amorphous Nb0.8Sr0.2O1.6N0.4/4H-SiC; ML-r2SCAN with hybrid band edges (remark: a learned potential made the glass; this method failed a lab check); electron barrier -0.6 eV
amorphous La48Zr29Hf23 oxide; ML-r2SCAN with HSE06's shift (remark: a learned potential made the glass; this method failed a lab check); estimated Tauc gap 5.3 eV
CuBO3 (Pmma); ML-DFT (r2SCAN); mean linear thermal expansion at 300 K 9 ppm/K
bcc molybdenum, dilute Pt dopant; ML-DFT (r2SCAN); heat of solution from its element 0.3 eV
ZnWO4(010) (P2/c) covered by Nb2Se3(10-1) (P2_1/m); ML-r2SCAN+rVV10 (remark: this method failed a lab check); work of separation 0.4 J/m²
YSbO4 (P2/c), (11-1) face; ML-DFT (r2SCAN); ionization potential 7.2 eV
Nb2AlC (niobium aluminum carbide) (P6_3/mmc), V_Al^{×} center, aluminum-rich environment; ML-DFT (r2SCAN); formation energy 3.2 eV
In3O4 (indium oxide) (C2/m); ML-DFT (r2SCAN); bulk modulus 120 GPa